Neural-network predictions for materials that may not exist (not calculations):

CaTi2Ir3 (#65); ML-r²SCAN; DOS at the Fermi level: 0.502 per eV per atom
Mg2HfS4 (Imma); ML-r²SCAN; estimated band gap volume deformation potential: 2.17 eV
LiBi2ScS5 (#36); ML-r2SCAN+SOC; r²SCAN energy gap with spin-orbit interaction: 1.31 eV
Ag3TaTe4 (#215); ML-r²SCAN; effective LO phonon energy ħω_LO: 12.7 meV
Im-3m W(111) on C2/m CuAl(11-2); ML-r2SCAN+rVV10; minimum interfacial distance: 2.50 Å
Rb2EuCrS4 (Fddd); ML-r2SCAN+rVV10; maximum spin moment within an atomic sphere: 6.40 μB
Ba6YAg2 (#14); ML-r²SCAN; maximum ρλ over the transport axes: 75 ×10⁻¹⁶ Ω m²
Sr4Ir3O10 (#14); ML-r²SCAN; current spin polarization: -99 %
SrCo2AlSi2 (#25); ML-r²SCAN; cohesive energy per atom: 4.44 eV/atom
La2Pt3ScGe4 (#115); ML-r²SCAN; imaginary part of the interband dielectric function at 5 eV: 8.6
Hf4TiCu5 (#123); ML-r²SCAN; largest principal plasma frequency: 3.96 eV
Ca2SiO3F2 (#87); ML-r2SCAN+SOC; k-linear conduction-band spin-splitting coefficient: 0.0000 eV Å
Mg6AlRu3 (R32); ML-r²SCAN; energy of the lowest non-ferromagnetic order relative to the ferromagnetic state: 1 meV per magnetic atom
NaAl2Zn3CuP2S12 (#31); ML-r²SCAN; estimated minimum direct band gap: 2.48 eV
Ag(111)–B-terminated HfB2(0001) (aluminium diboride structure) interface; ML-r2SCAN+rVV10 (remark: this method failed a lab check); adhesion work (no more than twice the surface energy of the metal): 2.47 J/m2
Mn2GeSe3 (#9), T/K = 300; ML-r²SCAN; c-axis lattice thermal conductivity: 1.52 W/m·K
Na2Cu2USe4 (#12); ML-r²SCAN; C11: 72 GPa
Ra4Nb2TeO12 (#92), T/K = 300; ML-r²SCAN; 90% thermal conductivity accumulation frequency: 173 cm^-1
Y2Ru3Mn (R-3m); ML-r²SCAN; abs. cross section per particle volume (small sphere in water, 400–700 nm): 13.0 μm²/μm³
SrZnSi2P4 (#82); ML-HSEsol; magnetization M: 0.000 μ_B/atom
Cu2SnS3(010) covered by LaS(100); ML-r2SCAN+rVV10; minimum interfacial distance: 2.83 Å
Cu5Mn7O16 (#12); ML-r²SCAN; θCW: 190 K
Hg3WV (#107); ML-r2SCAN+rVV10; cohesive energy per atom: 2.88 eV/atom
Zr2SiBi2TeO12 (#2); ML-HSE; reflectivity below the band gap: 0.125